Predictions of a model fitted to DFT for materials that may not exist.

ML-r2SCAN+rVV10 predicts that La6CoTe2 in P-62m has a predicted energy band gap of 0.0 eV. ML-r2SCANh predicts that LiInSnSiN4 in Pc has a formation enthalpy of -0.6 eV/atom. ML-r2SCAN with HSE06 band edges predicts that NbB on InAlP2(110) (remark: this method failed a lab check) has an Ec − EF at the interface of 1.0 eV. ML-r2SCAN+rVV10 predicts that Li2Ni23O24 in P2/m has a K0 of 211 GPa.